Machine-learning estimates, not calculations

compound & space group & system & theory & result \\
\hline
4H-silicon carbide & - & complex formed by interstitial fluorine and interstitial manganese (Fᵢ–Mnᵢ) & surrogate DFT-HSE06 & binding energy Eb for Fermi energy at the conduction band edge (> 0 is attractive) 0.56 eV \\
wurtzite gallium(III) nitride & P6₃mc & complex formed by a tellurium dopant on a nitrogen site and a nitrogen self-interstitial (Te_N–Nᵢ) & ML-DFT-HSE06 & binding energy Eb for Te_N⁺ + Nᵢ⁰ → (Te_N-Nᵢ)⁺ (> 0 is attractive) -0.35 eV \\
sapphire (aluminium oxide) & - & complex formed by a carbon dopant on an oxygen site and an iodine dopant on an oxygen site (CO–IO) & ML-predicted DFT-HSE06 & binding energy Eb for C_O⁴⁺ + I_O⁺ → (C_O-I_O)⁵⁺ (> 0 is attractive) -0.2 eV \\
C (carbon) & Fd3̄m & complex formed by beryllium on a lattice site and beryllium on a lattice site (BeC–BeC) & ML-estimated DFT-HSE06 & binding energy Eb for neutral defects (> 0 is attractive) 4.23 eV \\
m-hafnium dioxide & - & complex formed by a phosphorus dopant on a hafnium site and a phosphorus dopant on an oxygen site (PHf–PO) & ML-estimated DFT-HSE06 & binding energy Eb for P_Hf⁻ + P_O⁻ → (P_Hf-P_O)²⁻ (> 0 is attractive) 1.2 eV \\
β-gallia & C2/m & complex formed by a nitrogen dopant on an oxygen site and a scandium dopant on a gallium site (NO–ScGa) & ML-predicted DFT-HSE06 & binding energy Eb for Fermi level at the host's own trapped hole's level (> 0 is attractive) -0.88 eV \\
m-zirconium oxide & - & complex formed by an indium dopant on a zirconium site and a niobium dopant on a zirconium site (InZr–NbZr) & ML-estimated DFT-HSE06 & binding energy Eb for In_Zr⁰ + Nb_Zr⁺ → (In_Zr-Nb_Zr)⁺ (> 0 is attractive) 0.13 eV \\
diamond cubic silicon & Fd3̄m & complex formed by interstitial manganese and a silicon self-interstitial (Mnᵢ–Siᵢ) & ML-DFT-HSE06 & binding energy Eb for Mnᵢ⁰ + Siᵢ⁻ → (Mnᵢ-Siᵢ)⁻ (> 0 is attractive) 2.33 eV \\
B4 zinc(II) oxide & - & complex formed by an aluminum dopant on a zinc site and a carbon dopant on an oxygen site (AlZn–CO) & ML-DFT-HSE06 & binding energy Eb for Fermi energy at the conduction band edge (> 0 is attractive) 0.72 eV \\
bixbyite indium sesquioxide & - & complex formed by a carbon dopant on an oxygen site and interstitial nitrogen (C_O–Nᵢ) & ML-estimated DFT-HSE06 & binding energy Eb for C_O²⁺ + Nᵢ⁻ → (C_O-Nᵢ)⁺ (> 0 is attractive) 2.83 eV \\
rocksalt magnesia & - & complex formed by a chlorine dopant on an oxygen site and a missing magnesium atom (ClO–VMg) & estimated DFT-HSE06 & binding energy Eb for Cl_O⁺ + v_Mg²⁻ → (Cl_O-v_Mg)⁻ (> 0 is attractive) 2.06 eV \\
Si₂N₂O (disilicon dinitride oxide) & Cmc2₁ & complex formed by a beryllium dopant on a silicon site and an antimony dopant on a silicon site (BeSi–SbSi) & estimated DFT-HSE06 & binding energy Eb for Be_Si⁻ + Sb_Si⁺ → (Be_Si-Sb_Si)⁰ (> 0 is attractive) 1.18 eV \\
low quartz (silicon dioxide) & - & complex formed by interstitial fluorine and interstitial lithium (Fᵢ–Liᵢ) & surrogate DFT-HSE06 & binding energy Eb for neutral defects (> 0 is attractive) 6.88 eV \\
diamond-cubic germanium & - & complex formed by silicon on a lattice site and interstitial manganese (Si_Ge–Mnᵢ) & ML-DFT-HSE06 & binding energy Eb for Si_Ge⁰ + Mnᵢ²⁺ → (Si_Ge-Mnᵢ)²⁺ (> 0 is attractive) 0.04 eV \\
hexagonal lanthanum(III) oxide & - & complex formed by a carbon dopant on an oxygen site and a molybdenum dopant on a lanthanum site (CO–MoLa) & ML-DFT-HSE06 & binding energy Eb for C_O⁴⁺ + Mo_La⁺ → (C_O-Mo_La)⁵⁺ (> 0 is attractive) 1.03 eV \\